Machine-learning estimates, not calculations

Crystal & Case & Theory & Remark & Result \\
\hline
α-Al2O3 & nearest-neighbor pair of an Y_Al substitution and B in place of one Al atom & surrogate HSE06 & shallow levels aren't counted & depth of the -2/-4 level below the CBM 0.08 eV \\
monoclinic HfO2 & Na at a site normally held by Hf immediately neighbouring F occupying one O site & estimated HSE06 & shallow levels aren't counted & +2/+1 transition level relative to the CBM (downward) 5.4 eV \\